Estimates, from a fitted model

Columns: ML-estimated elastic constant C11 [GPa]; ML-estimated Debye temperature [K]; ML-estimated volume per atom [Å³/atom]; ML-estimated tensile modulus [GPa]
CsMn4Cl9 is 40.7, 197, 26, 25
Cu1.84Ag0.16O is 118, 179, 13.2, 26
Mo0.94Mg0.06N0.98 is 532, 610, 10.2, 430
Y2SeF4 is 165, 365, 15.5, 120
Li2PCl5 is 24.8, 212, 23, 19
Ga0.5Al0.5 is 103, 324, 17.9, 77
GaPSe4 is 41.7, 197, 26, 35
IrCsF5 is 35.0, 173, 17.4, 27
F2 is 6.3, 157, 15.2, 9
MgSr2ClF5 is 118, 376, 15.4, 80
Re0.99Fe0.01B2 is 674, 732, 9.0, 661
Co0.63Zn0.37O is 266, 465, 10.0, 160
Tm0.5Tb0.5 is 77, 177, 31, 64
CdRb3Br5 is 25.9, 129, 37, 17
Pt3LiI13 is 26.5, 119, 36, 20
SeCl6 is 13.1, 151, 28, 12
Mo5SiC2 is 450, 503, 12.5, 340
NiBr3 is 42.2, 166, 25, 30
Zr2Ho2O7 is 316, 516, 13.1, 230
SmHCl4 is 45.5, 216, 23, 31
Cr0.95Ti0.05Si is 318, 684, 12.4, 290
FeRu4Sb12 is 191, 290, 22, 160
ZnCsCl3 is 24.7, 152, 30, 18
Te2Sn is 58, 153, 31, 37
Co2.7495Ni0.1755Sr0.081Mg0.069Ga1.9Si3O12 is 285, 650, 9.9, 220
VGaPd is 223, 329, 14.4, 160
SiAuCl is 74, 166, 23, 38
Co2LuB2C is 319, 423, 10.5, 220
Al5Ga3S12 is 67, 360, 21, 70
Tc2Nd2O7 is 298, 454, 12.6, 200
CdCo3Ge2 is 251, 399, 14.4, 200
CsNiH3 is 37.9, 188, 15.8, 28